According to ML-r²SCAN, amorphous Ti86Si14 oxide (remark: a learned potential made the glass) has an ε(0) of 23.8.
At the ML-r²SCAN level, amorphous Ti64Nb28W8 oxide (remark: a learned potential made the glass) shows an ε(0) of 27.3.
At the ML-r²SCAN level, amorphous Si70Al22Y8 oxide (remark: a learned potential made the glass) shows an ε(0) of 5.29.
According to ML-r²SCAN, glassy silicon zirconium boron oxide (Zr/(Si+Zr+B) = 0.31, B/(Si+Zr+B) = 0.17) (remark: a learned potential made the glass) has an ε(0) of 7.27.